# Neural-network predictions for known or invented materials

When orthorhombic Mg6Mn3Mo16O48 (magnesium manganese molybdenum oxide) (Pmn21, no. 31) is calculated with ML-r2SCAN+U, the electron effective mass is 10 m_e.
We ran ML-HSE06+SOC on the GaSb0.6875As0.3125–Al0.875In0.125As heterointerface (substrate: MgSe(001)) (remark: this method failed a lab check) and found that its electron barrier from the first layer into the second is 0.1 eV.
When a film of Ga0.8Ta0.2O1.7 on GaN is calculated with ML-r2SCAN with hybrid band edges (remark: a learned potential made the glass; this method failed a lab check), the electron barrier is 1.0 eV.
We ran ML-r2SCAN+rVV10 with HSE06 band edges on cubic ThN(111)/cubic InAs(111)A, lattice match 2 (remark: this method failed a lab check) and found that its electron barrier is -0.3 eV.
When the (0001) surface of rhombohedral Ga-Ir-Al compound Ga2Ir3Al (R-3m, no. 166) is calculated with an ML model of the study of adsorption in HSE06 (starting from r2SCAN's structures), the adsorption energy of N by HSE06 is 0.6 eV.
We ran ML-r2SCAN+rVV10 on monolayer Sb2Te3 on Ag(110) and found that its unrelaxed work of separation is 0.9 J/m².
We ran ML-r2SCAN+rVV10 with HSE06 band edges on Pnma LaRhO3(100) on P21/c Ca3WO6(010) and found that its valence offset (film less substrate) is 1.8 eV.
When trigonal bismuth tungstate (P-31m, no. 162) is calculated with ML-DFT-r2SCAN, the static dielectric constant is 104.
When trigonal Zr15Ti3Nb2P20 (zirconium titanium niobium phosphide) (P3m1, no. 156) is calculated with ML-DFT-r2SCAN, the plasma frequency is 2.8 eV.
When CaTe2 (Cmcm) is calculated with ML-r2SCAN+rVV10, the shear modulus is 19 GPa.
When orthorhombic CsHoZnTe3 (cesium holmium zinc telluride) (Cmcm, no. 63) is calculated with ML-r2SCAN and r2SCAN+rVV10, the static dielectric constant is 11.
When orthorhombic AgTaMo2S6 (silver tantalum molybdenum sulfide) (Cmc21, no. 36) is calculated with ML-r2SCAN+rVV10, the bulk modulus is 60 GPa.
When orthorhombic Ru-Pt-Rh-W compound Ru6Pt15Rh20W4 (Fmm2, no. 42) is calculated with ML-DFT-r2SCAN, the shear modulus is 135 GPa.
We ran ML-r2SCAN with hybrid band edges on a film of Si0.7Mg0.3O1.7 on 1L-MoS2 (remark: a learned potential made the glass; this method failed a lab check) and found that its electron barrier is 2.9 eV.
When Pmmn Cu3Ge(001) on Fm-3m CaF2(110) is calculated with ML-r2SCAN+rVV10 with HSE06 band edges (remark: this method failed a lab check), the electron barrier is 4.0 eV.
We ran ML-DFT-r2SCAN on monoclinic Li-Ta-Zn-Ni compound Li2TaZn3Ni2 (Pm, no. 6) and found that its estimated band gap is 0.0 eV.